{"compound": "AgLaBa", "space_group": "C2/c, #15", "method": "ML-r2SCAN meta-GGA", "shear modulus [GPa]": 9}